Estimates for ideal, clean interfaces

1. P63/mmc PtSn(10-11) on P4/nmm SrHCl(001): ML-estimated r²SCAN+rVV10 (remark: this method failed a lab check: work of separation) work of interfacial separation 0.48 J m⁻²
2. P63/mmc Mg(0001) on Pm-3m HfRu(111): ML-estimated r²SCAN+rVV10 work of interfacial separation 3.24 J m⁻²
3. cubic YZn(100) on top of cubic Y₂Ti₂O₇(100): ML-estimated r²SCAN+rVV10 (remark: this method failed a lab check: work of separation) work of interfacial separation 2.07 J m⁻²
4. P6/mmm TiB2(10-12) on Pm-3m YbHg(110): ML-estimated r²SCAN+rVV10 work of interfacial separation 2.58 J m⁻²